Calculated results with some random noise added

Task: estimate the approximate HSE result for Ti on Hf's site next to interstitial F in monoclinic HfO2 [P21/c] (remark: Ti_Hf–F_i can rearrange into a lower defect; F_i can rearrange into a lower defect).
Answer: binding energy Eb (Ti_{Hf}⁻ + F_{i}⁻ ⇌ (Ti_{Hf}-F_{i})²⁻, positive = bound) -0.21 eV

Task: estimate the approximate HSE result for Ga on Si's site next to Ga on Si's site in zinc-blende SiGe [F-43m] (an ordered alloy).
Answer: binding energy Eb (Ga_{Si}⁻ + Ga_{Si}⁻ + h⁺ ⇌ (Ga_{Si}-Ga_{Si})⁻, positive = bound) 0.15 eV

Q: What does approximate HSE give for an oxygen–oxygen defect pair (O_{P}–O_{P}) in zinc-blende InP?
A: The binding energy Eb (O_{P}⁺ + O_{P}⁺ ⇌ (O_{P}-O_{P})²⁺, positive = bound) is -0.04 eV.

Task: estimate the approximate HSE result for a hydrogen–hydrogen defect pair (H_{i}–H_{i}) in rock-salt MgO.
Answer: binding energy Eb (neutral pair from neutral constituents, positive = bound) 3.98 eV

Task: estimate the approximate HSE result for a chlorine–nitrogen defect pair (Cl_{C}–N_{C}) in 4H-SiC [No. 186].
Answer: binding energy Eb (neutral pair from neutral constituents, positive = bound) 1.05 eV

Task: estimate the approximate HSE result for a carbon–selenium defect pair (C_{As}–Se_{As}) in zinc-blende GaAs [No. 216].
Answer: binding energy Eb (neutral pair from neutral constituents, positive = bound) 1.49 eV

Q: What does approximate HSE give for a sulfur–silicon defect pair (S_{N}–Si_{B}) in cubic BN?
A: The binding energy Eb (S_{N}⁺ + Si_{B}⁺ ⇌ (S_{N}-Si_{B})²⁺, positive = bound) is -2.21 eV.

Task: estimate the approximate HSE result for B on Ga's site next to Mn on Ga's site in wurtzite GaN [P63mc].
Answer: binding energy Eb (B_{Ga}⁰ + Mn_{Ga}⁺ ⇌ (B_{Ga}-Mn_{Ga})⁺, positive = bound) 0.53 eV

Task: estimate the approximate HSE result for an indium–magnesium defect pair (In_{Ga}–Mg_{Ga}) in monoclinic Ga2O3.
Answer: binding energy Eb (EF at midgap, positive = bound) -0.06 eV

Q: What does approximate HSE give for a niobium–vacancy defect pair (Nb_{Zr}–v_{O}) in baddeleyite (ZrO2)?
A: The binding energy Eb (neutral pair from neutral constituents, positive = bound) is -0.21 eV.

Q: What does approximate HSE give for a magnesium–tungsten defect pair (Mg_{Hf}–W_{Hf}) in ordered Hf0.5Zr0.5O2 [No. 7] (chemically ordered alloy) (remark: the host may rearrange around Mg_Hf(0))?
A: The binding energy Eb (neutral pair from neutral constituents, positive = bound) is 5.28 eV.

Task: estimate the approximate HSE result for a fluorine–vacancy defect pair (F_{O}–v_{N}) in Si2N2O [No. 36] (remark: F_O–v_N(0) can rearrange into a lower defect; F_O–v_N can rearrange into a lower defect; v_N can rearrange into a lower defect).
Answer: binding energy Eb (F_{O}⁺ + v_{N}⁻ ⇌ (F_{O}-v_{N})⁰, positive = bound) 1.85 eV

Q: What does approximate HSE give for a zirconium–oxygen defect pair (Zr_{Y}–O_{i}) in bixbyite Y2O3?
A: The binding energy Eb (neutral pair from neutral constituents, positive = bound) is 2.9 eV.

Task: estimate the approximate HSE result for an oxygen–carbon defect pair (O_{C}–C_{i}) in diamond (C).
Answer: binding energy Eb (neutral pair from neutral constituents, positive = bound) 9.82 eV

Q: What does approximate HSE give for Ga on Zn's site next to a vacancy of Zn in InGaZnO4 [P2/m] (an ordered alloy) (remark: the host may rearrange around v_Zn(0))?
A: The binding energy Eb (neutral pair from neutral constituents, positive = bound) is 2.32 eV.

Q: What does approximate HSE give for a gallium–niobium defect pair (Ga_{Sn}–Nb_{Sn}) in rutile SnO2?
A: The binding energy Eb (neutral pair from neutral constituents, positive = bound) is 2.97 eV.

Task: estimate the approximate HSE result for a fluorine–vacancy defect pair (F_{O}–v_{Al}) in alpha-Al2O3 [No. 167] (remark: v_Al can rearrange into a lower defect).
Answer: binding energy Eb (F_{O}⁺ + v_{Al}²⁻ ⇌ (F_{O}-v_{Al})⁻, positive = bound) 1.8 eV

Q: What does approximate HSE give for an aluminum–nitrogen defect pair (Al_{Si}–N_{O}) in HfSiO4 [No. 141] (remark: Al_Si–N_O(+4) has rearranged away from the named sites; N_O(+5) may not be converged; the host may rearrange around N_O(+5))?
A: The binding energy Eb (Al_{Si}⁻ + N_{O}⁵⁺ ⇌ (Al_{Si}-N_{O})⁴⁺, positive = bound) is 4.41 eV.

Q: What does approximate HSE give for a boron–vacancy defect pair (B_{Al}–v_{N}) in wurtzite AlN [No. 186] (remark: B_Al–v_N(-3) can rearrange into a lower defect; B_Al–v_N can rearrange into a lower defect)?
A: The binding energy Eb (B_{Al}⁰ + v_{N}²⁻ + e⁻ ⇌ (B_{Al}-v_{N})³⁻, positive = bound) is 0.75 eV.

Q: What does approximate HSE give for a tin–tellurium defect pair (Sn_{In}–Te_{As}) in CuAu-type In0.5Ga0.5As (chemically ordered alloy)?
A: The binding energy Eb (Sn_{In}⁺ + Te_{As}⁺ ⇌ (Sn_{In}-Te_{As})²⁺, positive = bound) is -0.15 eV.

Task: estimate the approximate HSE result for a hydrogen–hydrogen defect pair (H_{i}–H_{i}) in diamond-cubic Ge.
Answer: binding energy Eb (neutral pair from neutral constituents, positive = bound) 2.71 eV

Task: estimate the approximate HSE result for a magnesium–nitrogen defect pair (Mg_{Al}–N_{O}) in rhombohedral perovskite LaAlO3.
Answer: binding energy Eb (Mg_{Al}⁻ + N_{O}⁻ ⇌ (Mg_{Al}-N_{O})²⁻, positive = bound) -0.46 eV

Task: estimate the approximate HSE result for a platinum–carbon defect pair (Pt_{Si}–C_{i}) in diamond cubic Si [No. 227] (remark: Pt_Si–C_i(0) can rearrange into a lower defect; the host may rearrange around Pt_Si–C_i(0); Pt_Si–C_i can rearrange into a lower defect).
Answer: binding energy Eb (neutral pair from neutral constituents, positive = bound) 2.22 eV

Task: estimate the approximate HSE result for a nitrogen–nitrogen defect pair (N_{O}–N_{O}) in wurtzite ZnO.
Answer: binding energy Eb (N_{O}⁻ + N_{O}⁰ ⇌ (N_{O}-N_{O})⁻, positive = bound) 0.52 eV

Q: What does approximate HSE give for a hafnium–nitrogen defect pair (Hf_{Si}–N_{O}) in low quartz (SiO2)?
A: The binding energy Eb (Hf_{Si}⁰ + N_{O}⁰ ⇌ (Hf_{Si}-N_{O})⁰, positive = bound) is -0.02 eV.

Q: What does approximate HSE give for Mg on Ga's site next to interstitial H in zinc-blende GaP [F-43m]?
A: The binding energy Eb (Mg_{Ga}⁻ + H_{i}⁻ ⇌ (Mg_{Ga}-H_{i})²⁻, positive = bound) is -0.41 eV.

Q: What does approximate HSE give for a gallium–fluorine defect pair (Ga_{In}–F_{i}) in bixbyite In2O3 [No. 206] (remark: Ga_In–F_i(+2) can rearrange into a lower defect; Ga_In–F_i can rearrange into a lower defect; F_i(+1) can rearrange into a lower defect; F_i can rearrange into a lower defect)?
A: The binding energy Eb (Fermi level at the host's own trapped hole's level, positive = bound) is 0.55 eV.

Task: estimate the approximate HSE result for O on S's site next to W on Mo's site in 2H-MoS2 [P63/mmc].
Answer: binding energy Eb (neutral pair from neutral constituents, positive = bound) 0 eV